According to ML-r2SCAN+rVV10, NaSrPS4 (space group P21/m) has a compression modulus of 27 GPa.
According to ML-r2SCAN, Mg9Al21Pd14Au6 (space group P312) has a compression modulus of 119 GPa.
According to ML-r2SCAN+rVV10, Cs3K6Rb2Ta3Po14 (space group P63mc) has a compression modulus of 14 GPa.
According to ML-PBEsol, VNiPt4Si2 (space group P4/mmm) has a compression modulus of 248 GPa.